Estimates from a network trained on simulations for possibly hypothetical materials (not first-principles results)

Yb₂Pd₂Cd (P4/mbm, no. 127)
functional: ML-r2SCAN
bulk modulus: 74 GPa

U₅Mo (P6mm, no. 183)
functional: ML-r²SCAN+rVV10
bulk modulus: 166 GPa